Surrogate-model predictions

formula & theory & remark & W_sep [J/m²] \\
\hline
Pm-3m YZn(110) on Pm-3n Nb3Te(110) & ML-r2SCAN+rVV10 & - & 3.26 \\
P63/mmc Ti2GaC(0001) on P4/nbm BaAl2Te4(100) & ML-r2SCAN+rVV10 & this method failed a lab check: work of separation & 2.19 \\